Estimates, from a fitted model

For each compound: ML-estimated lattice constant a [Å]; ML-estimated T_m [kelvin]; ML-estimated atomic volume [Å³ per atom]; ML-estimated formation enthalpy per atom [eV/atom]; ML-estimated bulk modulus [GPa]
CoP4Se8 (P63/mmc, No. 194): 6.00 800 23 -0.20 27.1
CdKB3C6N6 (P312, No. 149): 8.8 720 16.5 -0.13 20.9
Zr0.49Dy0.51S2 (P-3m1, No. 164): 6.9 1700 22 -1.93 59
Pb3Ta8 (R-3m, No. 166): 4.68 1900 19.0 0.02 151
CeCaN2 (R-3m, No. 166): 3.86 2100 15.7 -1.57 120
Sc3PrB4Se12 (R32, No. 155): 10.3 1300 23 -1.08 48.8
ErLiGe (P-62m, No. 189): 6.6 1700 19.7 -0.76 68
Mg2CdH6 (Fm-3m): 6.04 720 10.0 -0.07 41.2
Nd2Si2.49Al0.5O3.51N3.5 (P-421m): 8.4 1900 13.0 -2.51 147
Ca0.68Ni0.32ZrF6 (Fm-3m): 8.9 1400 15.6 -3.81 53
Er3.8Mg1.2Rh (F-43m): 13.6 1200 26 -0.44 63
Pr2CdS4 (Fd-3m): 11.4 1700 26 -1.88 69
PtPdCoFe (Fm-3m, No. 225): 3.89 1600 13.5 -0.18 201
Ca0.16Sr0.84Co1.93As2 (I4/mmm, No. 139): 3.97 1400 18.4 -0.63 64
Ni2MnSn0.5Se0.5 (Fm-3m): 6.3 1300 13.9 -0.30 115
ScHoSb (P4/nmm, No. 129): 4.25 2200 25 -0.99 73
W6Cu6C (Fd-3m, No. 227): 9.7 1800 13.1 0.13 266
YbSn0.1Pd0.9P (P-62m, No. 189): 7.7 1600 17.9 -1.20 114
GaZn2AgTe4 (I-42m, No. 121): 6.10 1200 29 -0.44 44.7
Ge0.92Pt0.08Bi6Se10 (R-3m, No. 166): 4.23 940 28 -0.31 43.9
TiCuS2 (R-3m, No. 166): 3.58 1300 16.7 -1.11 83
Rb2Mg2C6N6S6O3 (P63cm): 9.1 560 23 -0.50 12.6
CuLiS (P4/nmm, No. 129): 4.28 1300 14.5 -0.90 65
KLiZn0.9Mg0.1S2 (I4/mmm, No. 139): 4.37 1200 21 -1.36 37.4